# Values estimated by a neural network (not calculations)

- Y2Pd4InGe3(100) surface (P-4m2): ML-r²SCAN work function 4.23 eV